HgY(SeO3)Cl2 (P-1), (010) surface, from the bulk band edges; ML-HSE06; VBM depth below vacuum 8.07 eV